crystal; space group; method; result
HgBaGeSe₄; Ama2, orthorhombic; ML-r2SCAN+rVV10; C11 49 GPa
PtRh₂Sc₄; R3̄m, rhombohedral; ML-r2SCAN; ε″ (interband, 1.5 eV) 26.3